ML-r²SCAN gives orthorhombic IrIn6La6N5 (space group Ama2) an energy of formation of -1.03 eV per atom.
ML-HSE06 on a learned potential's paths predicts that Mg migration by the vacancy mechanism in MgZnO2 (space group Pmc21) (charge: 2, path: the easiest) has a migration barrier of 1.21 eV.
ML-r2SCAN+U, with HSE06's ε∞ predicts that rhombohedral Lu4Rb3CsO8 (space group R-3m) has a static permittivity of 15.3.
ML-r2SCAN+rVV10 gives Au (111)/trigonal GeO2 (10-10) (remark: this method failed a lab check) a work of separation of 1.49 J/m².